Estimates for ideal, clean interfaces

Q: What does surrogate r2SCAN+rVV10 give for rhombohedral NiS(11$\bar{2}$0)/L10 NbIr(101)?
A: The interfacial work of separation is 3.05 J/m².